Surrogate-model predictions for materials that may not exist (not simulated directly):

Task: estimate the ML-r2SCAN+U result for Ac3Cu2O10 (C2/m).
Answer: elastic constant (C11) 186 GPa

Task: estimate the ML-DFT-r2SCAN result for La2PdCuGe2 (P-6m2).
Answer: elastic constant (C11) 154 GPa